formula  symmetry  case  functional  remark  result
InGaAs (37.5% In)–InP heterointerface on a (001) In0.65Ga0.35As substrate  -  -  ML-HSE06+SOC  this method failed a lab check  conduction band lineup (InP measured from In0.375Ga0.625As) 0.33 eV
AgH3C5O3S  P-1  -  ML-r²SCAN and HSE06  -  static dielectric constant 4.85
Sr3Y2Si3  C2/c  -  ML-r2SCAN  -  plasma frequency 0.84 eV
amorphous Si₁₇.₅Al₁₄.₂Sc₄.₇O₆₃.₅  -  -  an ML model of a learned potential  -  mass per unit volume 2.59 g cm⁻³
PdSi3O8  Cmmm  -  ML-HSE06  -  predicted band-gap energy 2.81 eV
W2SeS3  P3m1  point defect V_{W}  ML-r²SCAN+rVV10 with HSE06 band edges  further charges may be stable  transition level ε(0/-) measured from the VBM 0.55 eV
TiAsO4  Cm  (001) facet, from the bulk band edges  ML-r²SCAN+U  -  E_vac − E_VBM 7.32 eV
AgPO3  R3c  (11-20) facet, from the bulk band edges  ML-HSE06  -  E_vac − E_VBM 8.14 eV
Sc6Co4Si6Mo3Ir3  P-3  -  ML-r2SCAN  -  B0 176 GPa
NiPd2  Cmce  (101) surface  ML-PBEsol  -  surface formation energy 1.82 J/m^2
Ca2LaNbO6  R3  point defect V_{O}  ML-HSE06  further charges may be stable  transition level ε(+/0) measured from the VBM 4.27 eV
TaGa  Fm-3m  -  ML-r2SCAN  -  room-temperature resistivity 23.0 μΩ cm
GaScO3  P21/m  (001) surface  an ML model of the study of adsorption in HSE06 (starting from r²SCAN's structures)  -  HSE06 ΔE_ads(F) 2.03 eV
BaSiO3(001) (P2_12_12_1)/PbBrF(001) (P4/nmm) interface  -  -  ML-r²SCAN+rVV10  this method failed a lab check  work of separation W_sep 0.31 J/m^2
Ga4As3P  I-42m  (110) facet, from the bulk band edges  ML-r2SCAN  -  E_vac − E_VBM 5.22 eV
C16H23N3O5  P1  (101) facet, from the bulk band edges  ML-r²SCAN+rVV10  -  E_vac − E_VBM 5.66 eV
BeO(10-10) (P6_3mc)/La2Si2O7(011) (P2_1/c) interface  -  -  ML-r²SCAN+rVV10  this method failed a lab check  work of separation W_sep 1.05 J/m^2
ZnAl2O4(001) covered by CuZn(110)  -  -  ML-r²SCAN+rVV10 with HSE06 band edges  -  φBn 2.65 eV
InSe  I4_1md  (112) facet  ML-r²SCAN+rVV10  -  surface formation energy 0.44 J/m^2
As2Te3  C2/m  point defect H_{i}, under the most favorable growth conditions for the defect  ML-r²SCAN+rVV10 with HSE06 band edges  further charges may be stable  formation energy with the Fermi level at midgap 1.45 eV
C4H8N2O6U  Cm  N vacancy, in the growth that favours it most  ML-r²SCAN with HSE06 band edges  further charges may be stable  formation energy with the Fermi level at midgap 2.17 eV
Li7GaHg8S8I8  Cmm2  -  ML-r²SCAN+rVV10  -  electron effective mass 0.34 m_e
Zn3Te2S  P-1  -  ML-r2SCAN  -  static dielectric constant 10.6
GaSiTe (2L)  -  -  ML-r²SCAN+rVV10  this method failed a lab check  ideal work of separation 0.255 J/m^2